Throughout this document, values are a machine-learned model's estimates of what the named functional would produce, not calculations or measurements. Some random noise has been added.

For Co at an interstitial site added to a dopant-vacancy complex of composition As2V in Si, we find the ML-HSE06 trap binding energy (last interstitial only, all species neutral, positive if trapped) to be about 3.34 eV.
As for the nearest-neighbour pair of the B_In substitutional defect and the Br-on-As substitution in In0.5Ga0.5As, with In and Ga in alternate (001) planes (the real alloy is mostly random), the defect-pair binding energy (all species neutral, positive for attraction) with ML-HSE06 comes out at about 0.4 eV.
Here the neutral complex binding energy for the 1NN complex of an extra B atom between lattice sites with Na on a host lattice site in Ge (Fd-3m) is given by ML-HSE06 as 4.3 eV.
For a pair of adjacent defects in monolayer WSe2 comprising an adsorbed Cr atom and substitutional As on the W site, we find the ML-HSE06 pair stabilization energy (energy saved by combining two neutral defects into a neutral complex) to be about 3.7 eV.
ML-HSE06 association energy (energy released on pairing, with all species neutral) for a single S interstitial with N substituting for O as its nearest neighbour in BeO: 3.7 eV.
Note on a complex of the P_W substitutional defect and As substituting for W at nearest-neighbour separation in WS2 (P63/mmc): neutral-state binding energy with ML-HSE06 is 0.63 eV.
Within ML-HSE06, the pair binding strength (energy by which the neutral pair lies below its separate neutral constituents) for Zr substituting for Ge immediately neighbouring In at a site normally held by Ge in Ge (Fd-3m) comes to -0.2 eV.
When the dopant-decorated vacancy GeIn3V in silicon (remark: all defects neutral) is treated with ML-HSE06, the total cluster binding energy is 5.7 eV.
Our ML-HSE06 estimate of the pair binding strength (energy by which the neutral pair lies below its separate neutral constituents) for the Hf-on-Mo substitution immediately neighbouring As substituting for S in bulk 2H-MoS2 is 0.13 eV.
The ML-HSE06 binding energy (cost of moving the two defects far apart, all species neutral) for Ta at an interstitial site paired with Li at a site normally held by Al at nearest-neighbour distance in rhombohedral LaAlO3 is 9.53 eV.
For the nearest-neighbour configuration of a single S interstitial and the Ni_Al substitutional defect in AlN, the pair dissociation energy (energy needed to split the neutral pair into isolated neutral defects) at the ML-HSE06 level of theory is 3.9 eV.
In the ML-r2SCAN+rVV10 description of the Cu(001)-on-Mo2C(111) (ζ-Fe2N structure) interface carrying 4.1e14 atoms/cm² of H (remark: this method has passed no lab check, and failed one on pairs that react), the work of separation (relaxed separated slabs minus the joined interface, per unit area, with the impurity on its preferred side) is about 2.8 J/m2.
For Ta(110)/baddeleyite-type HfO2(-111) with O at an areal density of 5.7 nm^-2 between film and substrate (remark: this method failed a lab check: a work of adhesion's change between two substrates), the film-substrate work of separation (including relaxation, with the impurity remaining on the surface where it is more stable) at the ML-r2SCAN+rVV10 level of theory is about 1.7 J/m2.
With ML-HSE06, the defect binding energy (pair and separate parts all uncharged, positive means bound) for Nb on the Si sublattice and substitutional Cd in adjacent positions in the Si lattice is 1.31 eV.
The ML-HSE06 prediction for the neutral-pair binding energy (positive when the pair is more stable than its separate neutral parts) of substitutional As on the Mo site immediately neighbouring Al at a site normally held by Te in monolayer MoTe2 is about 1.7 eV.
